# Learned estimates of DFT results (not calculations)

cubic Cu (Fm3̄m), Zn as a dilute alloying solute
functional: ML-r²SCAN
enthalpy of solution from the pure element: -0.26 eV

monoclinic Al₂TiO₅ (C2/m)
functional: ML-r²SCAN
heat of formation: -3.29 eV/atom